ML estimates for known or invented materials (not calculations)

[ML-r2SCAN+rVV10] Al2In4Ga3As9 (Imm2): directionally averaged lattice thermal conductivity κ_l at 300 K for a monoisotopic composition (Peierls–Boltzmann equation, r2SCAN) = 15.8 W/(m K)
[ML-DFT (r2SCAN)] Ba3V2O3S4 (P63), at 300 K: isotopically pure κ_ph = 1.26 W/(m K)
[ML-r2SCAN+U] Rh2Mo3O12 (Cmmm), at 300 K: isotopically pure κ_ph = 9.1 W/(m K)
[ML-DFT (r2SCAN)] CaMg3V3SnO16 (P21/c), temperature: 300 K: isotopically pure κ_ph = 2.18 W/(m K)
[ML-r2SCAN+rVV10] RbTlZnS3 (Cc), temperature: 300: directionally averaged lattice thermal conductivity κ_l at 300 K for a monoisotopic composition (Peierls–Boltzmann equation, r2SCAN) = 0.71 W/(m K)
[ML-DFT (r2SCAN)] NaGa2Hf2N5 (P21), temperature: 300 K: isotopically pure κ_ph = 14.4 W/(m K)
[ML-DFT (r2SCAN)] C5H13NO (P21/c), temperature: 300: directionally averaged lattice thermal conductivity κ_l at 300 K for a monoisotopic composition (Peierls–Boltzmann equation, r2SCAN) = 1.74 W/(m K)
[ML-DFT (r2SCAN)] MgSc2O4 (P4122), temperature: 300 K: isotopically pure κ_ph = 18.2 W/(m K)
[ML-DFT (r2SCAN)] C5H6O3 (P21/c), at 300 K: isotopically pure κ_ph = 1.57 W/(m K)
[ML-r2SCAN+U] Sr2Fe(BO3)2 (P-1), temperature: 300 K: isotopically pure κ_ph = 2.97 W/(m K)
[ML-r2SCAN+rVV10] ScGe2PS3O3 (P2), temperature: 300 K: isotopically pure κ_ph = 2.09 W/(m K)
[ML-DFT (r2SCAN)] KGd(SeO4)2 (P-1), temperature: 300 K: isotopically pure κ_ph = 1.11 W/(m K)